Machine-learning estimates, not calculations

Within ML-HSE06, B at a site normally held by Hf adjacent to the Ba_Hf substitutional defect in monoclinic HfO2 is found to have a reaction energy gain for B_Hf(-1) + Ba_Hf(-2) → B_Hf–Ba_Hf(-3) of 0.98 eV.